Estimated by a model fitted to DFT

{"compound": "Tb (101̄0) deposited on Mo (110)", "method": "ML-estimated r²SCAN+rVV10", "work of separation [J/m²]": 3.37}
{"compound": "Pt (111)/MgTiO₃ (0001) (ilmenite type)", "method": "ML-estimated r²SCAN+rVV10", "remark": "this method failed a lab check: a work of adhesion's change between two substrates", "work of separation [J/m²]": 1.01}
{"compound": "P6322 Ni3N(0001) on Fm-3m PbTe(111)", "method": "ML-estimated r²SCAN+rVV10", "remark": "this method failed a lab check: work of separation", "work of separation [J/m²]": 1.71}
{"compound": "Li (110) deposited on Nb₃Au (110)", "method": "ML-estimated r²SCAN+rVV10", "work of separation [J/m²]": 2.27}
{"compound": "Zn (0001)/MoB₂ (101̄4) (rhombohedral MoB₂ type)", "method": "ML-estimated r²SCAN+rVV10", "remark": "this method has passed no lab check, and failed one on pairs that react", "work of separation [J/m²]": 2.05}
{"compound": "Ba₃SnO (110) deposited on HfC (100)", "method": "ML-estimated r²SCAN+rVV10", "work of separation [J/m²]": 0.75}
{"compound": "R-3m Ti5Al2C3(0001) on Fm-3m Rh2P(110)", "method": "ML-estimated r²SCAN+rVV10", "work of separation [J/m²]": 4.53}
{"compound": "BaNiO₃ (112̄0) deposited on TbN (100)", "method": "ML-estimated r²SCAN+rVV10", "work of separation [J/m²]": 2.23}